Surrogate-model predictions

According to ML-r²SCAN+rVV10, a film of P63/mmc V2AlC(0001) on P-31m SrSb2O6(10-11) (remark: this method failed a lab check: work of separation) has a work of separation of 3.4 J/m².

At the ML-r²SCAN+rVV10 level, a film of Fm-3m Cs2ZrCl6(110) on P42/mnm RuIn3(101) shows a work of separation of 0.5 J/m².

At the ML-r²SCAN+rVV10 level, a film of P42/nmc Nb4O5(201) on Fm-3m HgF2(111) (remark: this method failed a lab check: work of separation) shows a work of separation of 3.1 J/m².

At the ML-r²SCAN+rVV10 level, a film of P4/mmm FePt(101) on R-3m MoB2(01-12) shows a work of separation of 3.1 J/m².